Source of all values: a machine-learned model estimating the named method's output, not calculations or measurements. Some random noise has been added.

What does estimated HSE06 give for the pair binding energy (neutral charge states, negative if unbound) of one Sc atom in an interstitial position trapped at a vacant O site in SiO2 (P3221)? 2.3 eV.
In the estimated HSE06 description of the V_O defect next to one Hf atom in an interstitial position in Cu2O (Pn-3m), the pairing energy (isolated neutral defects minus neutral pair, positive if bound) is 0.7 eV.
The estimated HSE06 value of the binding energy (neutral pair relative to its separate neutral parts, positive if bound) for the nearest-neighbour pair of an extra Mn atom between lattice sites and Se occupying one C site in 3C-SiC is 0.7 eV.
Evaluating the binding energy (neutral pair relative to its separate neutral parts, positive if bound) for As at a site normally held by Te as a nearest neighbour of Ta on the Cd sublattice in zinc-blende CdTe with estimated HSE06 gives 2.2 eV.
For reference, the estimated HSE06 complex binding energy (sum of the two neutral formation energies minus that of the neutral pair) for a single Si atom replacing Ce in the first coordination shell of Te substituting for O in CeO2 (Fm-3m) is 3.23 eV.
Turning to the Zn_i defect as a nearest neighbour of Fe occupying one Ga site in wurtzite GaN, the estimated HSE06 binding energy (neutral pair relative to its separate neutral parts, positive if bound) amounts to 2.3 eV.
For the defect-defect binding energy for Ta substituting for Si and Sb on the C sublattice on neighbouring sites in 3C-SiC (remark: all defects neutral), the estimated HSE06 value is -0.3 eV.
Estimated HSE06 binding energy (neutral pair relative to its separate neutral parts, positive if bound) for one Zr atom in place of a host Ce atom immediately neighbouring substitutional Ta on the Ce site in CeO2: 1.24 eV.
Next is CaF2 with substitutional P on the F site sitting right next to one Zr atom in place of a host Ca atom, where estimated HSE06 puts the binding energy (cost of moving the two defects far apart, all species neutral) at 4.0 eV.
When a complex of an empty O lattice site and a single Cu vacancy at nearest-neighbour separation in Cu2O (remark: all defects neutral) is treated with estimated HSE06, the pair binding energy is 1.7 eV.
In this work, the defect-pair binding energy for Cr occupying one Cd site and a single P atom replacing Te in adjacent positions in the CdTe (F-43m) lattice (remark: all defects neutral) at the estimated HSE06 level is 1.56 eV.
Estimated HSE06 puts the pairing energy (isolated neutral defects minus neutral pair, positive if bound) for interstitial H adjacent to an interstitial Al atom in BAs (F-43m) at about 1.52 eV.
When a single Al interstitial directly beside In substituting for B in cubic BN is treated with estimated HSE06, the neutral-pair binding energy (positive when the pair is more stable than its separate neutral parts) is 0.7 eV.
Here the binding energy (energy released when two neutral defects form a neutral pair) for the nearest-neighbour pair of the O_i defect and Sc at an interstitial site in rutile GeO2 is given by estimated HSE06 as 2.5 eV.
Estimated HSE06 defect-pair binding energy for monoclinic HfO2 with Fe on the Hf sublattice sitting right next to substitutional W on the Hf site (remark: all defects neutral): about 1.95 eV.
